Estimated by a model fitted to DFT

1. baddeleyite-type hafnium dioxide, carbon incorporated on the oxygen sublattice neighboring potassium in an interstitial position: ML-DFT-HSE06 binding energy (neutral pair from neutral constituents, energy cost of separating the pair) 3.31 eV
2. alpha-Al2O3 in R-3c, C on O's site next to a vacancy of Al: surrogate DFT-HSE06 binding energy (Fermi level in the middle of the gap, energy cost of separating the pair) 1.28 eV
3. GaN (gallium(III) nitride), manganese incorporated on the gallium sublattice neighboring yttrium incorporated on the gallium sublattice: ML-estimated DFT-HSE06 binding energy (Fermi level in the middle of the gap, energy cost of separating the pair) 0.24 eV
4. alpha-quartz silicon dioxide in P3_221, antimony incorporated on the silicon sublattice neighboring yttrium incorporated on the silicon sublattice: surrogate DFT-HSE06 binding energy (neutral pair from neutral constituents, energy cost of separating the pair) 4.08 eV
5. m-zirconium oxide, fluorine incorporated on the oxygen sublattice neighboring indium incorporated on the zirconium sublattice: ML-estimated DFT-HSE06 binding energy (F_O^{0} + In_Zr^{-1} + e⁻ ⇌ (F_O-In_Zr)^{-2}, energy cost of separating the pair) 0.75 eV
6. monoclinic ordered Hf0.5Zr0.5O2 in Pc, strontium incorporated on the zirconium sublattice neighboring an oxygen-site vacancy, ordered alloy phase: surrogate DFT-HSE06 binding energy (Sr_Zr^{-2} + V_O^{-2} ⇌ (Sr_Zr-V_O)^{-4}, energy cost of separating the pair) 0.01 eV
7. β-Si3N4 in P63/m, C on Si's site next to interstitial Fe: estimated DFT-HSE06 binding energy (C_Si^{0} + Fe_i^{0} ⇌ (C_Si-Fe_i)^{0}, energy cost of separating the pair) 1.79 eV
8. cubic calcium fluoride, lanthanum incorporated on the calcium sublattice neighboring nitrogen in an interstitial position: ML-DFT-HSE06 binding energy (La_Ca^{+1} + N_i^{+1} ⇌ (La_Ca-N_i)^{+2}, energy cost of separating the pair) -0.32 eV
9. beta-Ga2O3 in C2/m, Ge on Ga's site next to interstitial Cr: ML-predicted DFT-HSE06 binding energy (Fermi level in the middle of the gap, energy cost of separating the pair) -0.78 eV